# ML estimates for real and hypothetical materials

1. Ti(0001)/MgSiN₂(010) interface: ML-r2SCAN+rVV10 with HSE06 band edges electron barrier height 2.35 eV
2. cubic Na₂S(111)/cubic SrTiO₃(110) junction: ML-r2SCAN+rVV10 with HSE06 band edges valence band offset E_v(Na₂S) − E_v(SrTiO₃) 1.73 eV